# Machine-learning estimates for known or invented materials (not first-principles results)

Q: What does ML-r2SCAN+rVV10 give for IrSbTe4 in #2?
A: The shear modulus is 20.2 GPa.

Q: What does ML-r2SCAN+rVV10 give for La3SnTe in Pnma?
A: The shear modulus is 25.2 GPa.

Task: estimate the ML-r2SCAN result for Sc4Pt2N3 in #164.
Answer: shear modulus 88 GPa

Q: What does ML-r2SCAN+rVV10 give for Si2TeSe6 in #12?
A: The shear modulus is 15.2 GPa.